Estimated by a model fitted to DFT

ML-r²SCAN+rVV10 run on Pmc21 InGaN2(010) [wurtzite (10-10)] on a R-3c Fe2O3(01-12) substrate finished: work of separation = 1.4 J/m2
ML-r²SCAN+rVV10 run on Pm-3m CuAu3(100) on a P-4m2 AlInAs2(001) [zincblende (100)] substrate (remark: this method failed a lab check: work of separation) finished: work of separation = 1.7 J/m2
ML-r²SCAN+rVV10 run on P-3m1 Ti2O(01-11) on a Pnma CaH2(001) substrate (remark: this method failed a lab check: work of separation) finished: work of separation = 1.2 J/m2
ML-r²SCAN+rVV10 run on Fm-3m Ag(100) on Fm-3m Li2S(110) (remark: this method failed a lab check: work of separation) finished: work of separation = 0.8 J/m2
ML-r²SCAN+rVV10 run on Fm-3m ZrB12(100) on a Pm-3m YbIn(100) substrate finished: work of separation = 3 J/m2
ML-r²SCAN+rVV10 run on I4/mmm VNi3(001) on a P6/mmm AlB2(10-12) substrate finished: work of separation = 4.2 J/m2
ML-r²SCAN+rVV10 run on Pm-3m YbPd(110) on a R-3c Al2O3(01-12) substrate (remark: this method failed a lab check: work of separation) finished: work of separation = 1.6 J/m2
ML-r²SCAN+rVV10 run on F-43m InP(110) on an I-42m Cu2CdSiTe4(001) substrate finished: work of separation = 0.6 J/m2